Estimated by a model fitted to DFT

* crystalline InGaZnO4, with Ga and Zn ordered in rows, Mg_Zn-P_Ga pair: ML-predicted HSE06 binding energy (positive if they attract) (Fermi level at mid-gap) 0.06 eV
* zircon-type HfSiO4, F on O's site next to Ge on Hf's site: surrogate HSE06 binding energy (positive if they attract) (Fermi level at the valence band's top) 0.09 eV
* wurtzite AlN [P63mc], Ga on the Al site next to Mo at an Al site: ML-HSE06 binding energy (attraction positive) for Ga_Al(0) + Mo_Al(-2) → Ga_Al–Mo_Al(-2) 0.02 eV
* wurtzite ZnO, Ti-on-Zn substitution paired with substitutional Na on the Zn site at nearest-neighbour distance: ML-HSE06 binding energy (positive if they attract) (between neutral defects) 3.4 eV
* α-quartz SiO2, Ag_Si substitution paired with a H interstitial: surrogate HSE06 energy gain upon Ag_Si(0) + H_i(+1) → Ag_Si–H_i(+1) 1.55 eV
* monoclinic HfO2, complex of substitutional C on the O sublattice and Mo on the Hf site: surrogate HSE06 binding energy evaluated at the host's own trapped hole's level -2.59 eV
* zinc-blende GaAs, F on As's site next to In on Ga's site: estimated HSE06 fixed-charge binding energy (q = -2) 0.62 eV
* Si, vanadium interstitial neighboring substitutional aluminum: ML-estimated HSE06 association energy (Fermi energy at the conduction band edge, positive if bound) 0.55 eV
* θ-Al2O3 [C2/m], Zr replacing an Al atom beside a Ni atom occupying an Al site: ML-predicted HSE06 binding energy of the -3 complex -0.05 eV
* monoclinic Ga2O3, hydrogen interstitial beside sodium at a gallium site: estimated HSE06 energy gain upon Na_Ga(-1) + H_i(+1) → Na_Ga–H_i(0) 1.12 eV
* α-Ge, Al on Ge's site next to Cd on Ge's site: surrogate HSE06 reaction energy gain for Al_Ge(-1) + Cd_Ge(-2) + 3 h⁺ → Al_Ge–Cd_Ge(0) 0 eV
* monoclinic ZrO2, Be_i defect paired with a single Hf atom replacing Zr at nearest-neighbour distance: estimated HSE06 pair binding energy (Hf_Zr(0) + Be_i(0) → Hf_Zr–Be_i(0)) 0.05 eV
* zinc-blende ZnSe [F-43m], Li_Zn-S_Se pair: ML-predicted HSE06 binding energy in the neutral charge state 0.18 eV
* alpha-GaN, Cl interstitial paired with the As_Ga substitutional defect at nearest-neighbour distance: ML-estimated HSE06 energy released by the reaction As_Ga(0) + Cl_i(0) → As_Ga–Cl_i(0) 1.3 eV
* bulk 2H-MoS2, one C atom in place of a host S atom as a nearest neighbour of one Zr atom in place of a host Mo atom: estimated HSE06 binding energy of the -2 complex 0.03 eV
* Hf0.5Zr0.5O2 in hafnia's polar orthorhombic form, with Hf and Zr in alternate (001) planes, complex of As replacing an O atom and a Li_Hf substitution: ML-predicted HSE06 binding energy of the +2 complex 4.88 eV
* zinc-blende BAs, interstitial Cl next to interstitial Co: surrogate HSE06 binding energy when E_F lies at mid-gap 0.85 eV
* zinc-blende AlAs [F-43m], P on Al's site next to Se on As's site: surrogate HSE06 pair binding energy for a Fermi level at the valence band's top -1.25 eV
* β-SiC, Al on Si's site next to Cu on C's site: ML-predicted HSE06 reaction energy gain for Al_Si(0) + Cu_C(+1) → Al_Si–Cu_C(+1) 1.54 eV
* wurtzite BeO, Ag at a site normally held by Be directly beside a vacancy on the O sublattice: ML-estimated HSE06 reaction energy gain for Ag_Be(-1) + v_O(-2) → Ag_Be–v_O(-3) 2 eV
* CuAu-I ordered InGaAs2 [P-4m2], 1NN complex of Hf at a site normally held by In with In occupying one As site, an ordered alloy: ML-HSE06 binding energy, neutral complex from neutral partners 0.83 eV
* diamond, Mn substituting for C as a nearest neighbour of the Cl_i defect: ML-predicted HSE06 binding energy for Mn_C(+1) + Cl_i(+1) → Mn_C–Cl_i(+2) 0.8 eV
* tetragonal SrTiO3 [I4/mcm], 1NN complex of Al on the Ti sublattice with a single Cl interstitial: ML-estimated HSE06 pair binding energy (Al_Ti(-1) + Cl_i(0) → Al_Ti–Cl_i(-1)) 0.26 eV
* Si2N2O [Cmc21], In on Si's site next to interstitial H: estimated HSE06 binding energy (positive if they attract) (In_Si(-1) + H_i(-1) → In_Si–H_i(-2)) -0.47 eV
* bixbyite In2O3, nearest-neighbor pair of a Zn_In substitution and an As_O substitution: ML-estimated HSE06 binding energy, neutral complex from neutral partners 2.53 eV
* cubic Y2O3, extra, interstitial H atom paired with an extra, interstitial N atom: estimated HSE06 binding energy (attraction positive) for H_i(+1) + N_i(+2) → H_i–N_i(+3) -0.42 eV
* rutile TiO2, Cl at an O site next to a Mn interstitial: ML-estimated HSE06 binding energy for Cl_O(+1) + Mn_i(+1) → Cl_O–Mn_i(+2) -0.01 eV
* α-quartz GeO2 [P3121], nearest-neighbour pair of substitutional C on the Ge site and C at a site normally held by O: estimated HSE06 binding energy with the Fermi level at the host's own trapped hole's level 2.83 eV
* 2H-WSe₂, iron interstitial adjacent to a vanadium interstitial: ML-predicted HSE complex binding energy for Feᵢ⁰ + vanadiumᵢ⁰ ⇌ (Feᵢ–vanadiumᵢ)⁰ (positive if bound) 0.57 eV
* zinc-blende InP, Sc at a site normally held by In in the first coordination shell of B at a site normally held by In: ML-estimated HSE06 pair binding energy (B_In(0) + Sc_In(0) → B_In–Sc_In(0)) -0.01 eV
* zinc-blende GaSb [F-43m], nearest-neighbor pair of P substituting for Sb and La on the Ga site: ML-predicted HSE06 pair binding energy (La_Ga(0) + P_Sb(0) → La_Ga–P_Sb(0)) 0.41 eV
* beta-Si3N4, Na in place of one Si atom paired with a missing Si atom: ML-HSE06 binding energy (positive if they attract) (Fermi level at mid-gap) -0.06 eV